Approximate values from a learned model for materials that may not exist (not first-principles results).

| Crystal | Symmetry | Case | Theory | Surface energy [J/m²] |
|---|---|---|---|---|
| Al$_7$Au$_3$Ca | R$\bar{3}$c | (0001)-oriented surface | ML-DFT-r2SCAN | 1.3 |
| NiPr$_2$Ge$_3$ | P6/mmm | (11$\bar{2}$0)-oriented surface | ML-DFT-r2SCAN | 1.2 |
| SiO$_4$SF$_2$ | Cmm2 | (010)-oriented surface | ML-r2SCAN+rVV10 | 0.2 |
| Pt$_8$Ga$_2$Zn$_{45}$Y$_7$ | R$\bar{3}$m | (10$\bar{1}$1)-oriented surface | ML-DFT-r2SCAN | 1.3 |
| BaAgBi | Pnma | (101) surface | ML-r2SCAN+rVV10 | 0.6 |
| Ag$_4$CaP$_2$ | Cmmm | (130)-oriented surface | ML-r2SCAN+rVV10 | 0.9 |
| Sr$_2$PO$_4$Cl | Pbcm | (100)-oriented surface | ML-DFT-r2SCAN | 0.6 |
| NbZrBiCaO$_7$ | P4$_1$ | (100)-oriented surface | ML-DFT-r2SCAN | 1.0 |